Values estimated by a neural network for known or invented materials

At the ML model of the study of a defect (r2SCAN, against HSE06's band edges) level, a gallium atom occupying a germanium lattice site in Zn$_2$SnGeP$_4$ (I-4) (remark: further charges may be stable) shows a formation energy of the defect with the Fermi level at mid-gap, under growth conditions that favour it of -0.15 eV.
At the ML-r2SCAN with HSE06 band edges level, Tm on Ga's site in Ga2O3 (R-3c) (in the growth that favours it most) (remark: further charges may be stable) shows a defect formation enthalpy with the Fermi energy at midgap of 1.42 eV.
According to an ML model of the study of a defect (r2SCAN+rVV10, against HSE06's band edges), boron at an interstitial site in AgCuInGaTe$_4$ (I-4) (remark: further charges may be stable) has a formation energy of the defect with the Fermi level at mid-gap, under growth conditions that favour it of 3.58 eV.
At the ML-r2SCAN+rVV10 with HSE06 band edges level, a vacancy on the radium sublattice in RaGa$_2$O$_4$ (Fddd) (at the allowed chemical potentials that minimize its formation energy) (remark: further charges may be stable) shows a defect formation enthalpy with the Fermi energy at midgap of 2.64 eV.
At the ML-r2SCAN with HSE06 band edges level, a fluorine atom occupying an oxygen lattice site in KNa$_2$P$_3$O$_9$ (P-1) (at the allowed chemical potentials that minimize its formation energy) (remark: further charges may be stable) shows a defect formation enthalpy with the Fermi energy at midgap of 0.90 eV.
According to ML-r2SCAN with HSE06 band edges, a vacancy on the radium sublattice in BaRa$_2$Zn$_2$Sn$_3$O$_{11}$ (P2$_1$) (at the allowed chemical potentials that minimize its formation energy) (remark: further charges may be stable) has a defect formation enthalpy with the Fermi energy at midgap of 3.19 eV.
At the ML-r2SCAN with HSE06 band edges level, a vacancy on the bismuth sublattice in BiSc$_3$O$_6$ (P2$_1$/c) (at the allowed chemical potentials that minimize its formation energy) (remark: further charges may be stable) shows a defect formation enthalpy with the Fermi energy at midgap of -0.18 eV.
According to ML-r2SCAN+rVV10 with HSE06 band edges, a selenium atom occupying an arsenic lattice site in K$_3$Ag$_3$As$_2$ (R-3m) (at the allowed chemical potentials that minimize its formation energy) (remark: further charges may be stable) has a defect formation enthalpy with the Fermi energy at midgap of 1.01 eV.
At the ML-r2SCAN with HSE06 band edges level, antisite beryllium on the magnesium sublattice in Mg$_3$BeS$_4$ (I-42m) (at the allowed chemical potentials that minimize its formation energy) (remark: further charges may be stable) shows a defect formation enthalpy with the Fermi energy at midgap of 0.20 eV.
According to ML-r2SCAN with HSE06 band edges, a niobium atom occupying a hafnium lattice site in ordered Hf$_{0.25}$Ti$_{0.75}$O$_2$ (P-1) (at the allowed chemical potentials that minimize its formation energy) (remark: further charges may be stable) has a defect formation enthalpy with the Fermi energy at midgap of -0.37 eV.
According to ML-r2SCAN+rVV10 with HSE06 band edges, hydrogen at an interstitial site in AgTmSeS (Cc) (at the allowed chemical potentials that minimize its formation energy) (remark: further charges may be stable) has a defect formation enthalpy with the Fermi energy at midgap of 1.85 eV.
According to an ML model of the study of a defect (r2SCAN, against HSE06's band edges), lithium at an interstitial site in zinc metavanadate (ZnV$_2$O$_6$) (Pbcn) (remark: further charges may be stable) has a formation energy of the defect with the Fermi level at mid-gap, under growth conditions that favour it of 0.33 eV.